Machine-learning estimates, not calculations

| compound | method | remark | work of separation [J/m²] |
|---|---|---|---|
| Fd-3m LuRh2(111) on Pa-3 MgSe2(100) | surrogate r2SCAN+rVV10 | this method failed a lab check: work of separation | 3.04 |
| I4/mmm Pt2Si(101) on Fm-3m HoN(100) | surrogate r2SCAN+rVV10 | this method failed a lab check: work of separation | 1.83 |
| Cmcm TaB(010)/I4/mmm La₂BiO₂(103) | surrogate r2SCAN+rVV10 | - | 2.61 |
| Fm3̄m CoSi₂(110)/F4̄3m InP(110) | surrogate r2SCAN+rVV10 | this method failed a lab check: work of separation | 1.52 |
| Immm Sr₂PdO₃(001)/Cmcm AgCuS(100) | surrogate r2SCAN+rVV10 | - | 0.51 |
| I4/mcm Ba₃TiS₅(001)/Pm3̄m CsCl(110) | surrogate r2SCAN+rVV10 | - | 0.46 |
| Ba(110)/Ni₂B(112) (CuAl2 type) interface | surrogate r2SCAN+rVV10 | this method has passed no lab check, and failed one on pairs that react | 2.51 |
| Pbcn MgNb₂O₆(100)/F4̄3m BN(110) | surrogate r2SCAN+rVV10 | - | 0.65 |